Machine-learning estimates, not calculations

Formula; Method; Remark; Result
Cmcm Pd3S(111) on Pnma BaH2(001); estimated r²SCAN+rVV10; this method failed a lab check: work of separation; interface separation energy 1.93 J/m^2
cubic Ta(110)/cubic TiC(100) interface; estimated r²SCAN+rVV10; -; interface separation energy 4.26 J/m^2
Pm-3n Mo3Ge(100) on I4/mmm NbGa3(101); estimated r²SCAN+rVV10; -; interface separation energy 3.64 J/m^2
Fm-3m Pt(111) on Cmcm TlI(001); estimated r²SCAN+rVV10; this method failed a lab check: work of separation; interface separation energy 1.15 J/m^2
orthorhombic Zn2SnO4(100) [spinel (110)]/cubic ScNiBi(110) interface; estimated r²SCAN+rVV10; -; interface separation energy 2.16 J/m^2
Cmcm CrB(111) on P4/mmm SrNb4O6(001); estimated r²SCAN+rVV10; -; interface separation energy 1.59 J/m^2
cubic Ta(100)/tetragonal MnIr(101) interface; estimated r²SCAN+rVV10; -; interface separation energy 4.45 J/m^2
P-6m2 GaSe(0001) on P21/c Ag2SiS3(10-1); estimated r²SCAN+rVV10; -; interface separation energy 0.24 J/m^2
Cu(111) on SiC(11−20) (4H structure); estimated r²SCAN+rVV10; this method failed its lab check; work of interfacial separation per unit area 2.67 J/m^2
tetragonal Ti4O5(001)/cubic LaSb(100) interface; estimated r²SCAN+rVV10; -; interface separation energy 1.43 J/m^2
Cmcm ScGe(001) on Pm-3m BaNbO3(100); estimated r²SCAN+rVV10; -; interface separation energy 1.64 J/m^2
Pmmn RuB2(100) on Pm-3m MgAu(110); estimated r²SCAN+rVV10; -; interface separation energy 2.56 J/m^2
P42/mnm TaO2(100) on P-6m2 NbN(10-10); estimated r²SCAN+rVV10; -; interface separation energy 2.25 J/m^2
monoclinic Nb6C5(11-1)/hexagonal NbN(10-11) interface; estimated r²SCAN+rVV10; -; interface separation energy 3.29 J/m^2
Pd(001)/ThO2(110) (fluorite structure); estimated r²SCAN+rVV10; this method failed a lab check: a work of adhesion's change between two substrates; work of interfacial separation per unit area 1.47 J/m^2
hexagonal WC(10-10)/rhombohedral RbHoSe2(10-11) interface; estimated r²SCAN+rVV10; this method failed a lab check: work of separation; interface separation energy 0.53 J/m^2
rhombohedral BiFeO3(11-20)/rhombohedral Ba3V2O8(01-12) interface; estimated r²SCAN+rVV10; -; interface separation energy 1.34 J/m^2
orthorhombic Ir2Si(100)/tetragonal Pt2Si(100) interface; estimated r²SCAN+rVV10; -; interface separation energy 3.93 J/m^2
Rh(111)/WO2(111) (tugarinovite structure); estimated r²SCAN+rVV10; this method has passed no lab check, and failed one on pairs that react; work of interfacial separation per unit area 2.53 J/m^2
cubic Nb3Pt(110)/tetragonal GeO2(100) interface; estimated r²SCAN+rVV10; this method failed a lab check: work of separation; interface separation energy 4.31 J/m^2
monoclinic NdPO4(010)/tetragonal MgGeP2(110) interface; estimated r²SCAN+rVV10; -; interface separation energy 0.87 J/m^2
cubic Ni3Si(111)/cubic Nb3Sn(111) interface; estimated r²SCAN+rVV10; -; interface separation energy 3.76 J/m^2
monoclinic NbTe2(10-1)/tetragonal Ba3SiO5(001) interface; estimated r²SCAN+rVV10; this method failed a lab check: work of separation; interface separation energy 0.66 J/m^2
tetragonal TiAl(001)/orthorhombic ZrPtGe(100) interface; estimated r²SCAN+rVV10; -; interface separation energy 4.39 J/m^2
orthorhombic InOF(011)/cubic LiI(111) interface; estimated r²SCAN+rVV10; -; interface separation energy 0.62 J/m^2
hexagonal Ru(0001)/cubic AlP(111)B interface; estimated r²SCAN+rVV10; this method failed a lab check: work of separation; interface separation energy 3.26 J/m^2
rhombohedral PtTe(0001)/cubic PtP2(100) interface; estimated r²SCAN+rVV10; this method failed a lab check: work of separation; interface separation energy 0.83 J/m^2
hexagonal FeSn(20-21)/monoclinic HfZrO4(001) [ferroelectric hafnia (100)] interface; estimated r²SCAN+rVV10; this method failed a lab check: work of separation; interface separation energy 0.77 J/m^2
hexagonal TaB2(10-12)/orthorhombic Hf3AlN(010) interface; estimated r²SCAN+rVV10; -; interface separation energy 4.47 J/m^2
cubic YAg(111)/cubic LaPd3(111) interface; estimated r²SCAN+rVV10; -; interface separation energy 2.27 J/m^2
cubic Pd3Sn(111)/cubic CaSe(100) interface; estimated r²SCAN+rVV10; this method failed a lab check: work of separation; interface separation energy 0.98 J/m^2
P63/mmc PtSn(10-11) on P21/m Nb2Se3(10-1); estimated r²SCAN+rVV10; -; interface separation energy 1.12 J/m^2